Estimated by a model fitted to DFT

- Ta2C(0001) (P-3m1)/YGe3(001) (Cmcm): ML-predicted r²SCAN+rVV10 ideal work of separation 3.63 J m⁻²